Machine-learning estimates, not calculations

Crystal & Functional & Remark & Work of separation [J/m2] \\
\hline
film of VH₂(111) on PrB₆(111) & ML-estimated r2SCAN+rVV10 & - & 2.23 \\
film of Sb(0001) on Nb₃Au(100) & ML-estimated r2SCAN+rVV10 & - & 2.22 \\
film of NiS(112̄0) on CuMnAs(001) & ML-estimated r2SCAN+rVV10 & - & 2.21 \\
film of Mg(0001) on LiBr(100) & ML-estimated r2SCAN+rVV10 & this method failed a lab check: work of separation & 0.2 \\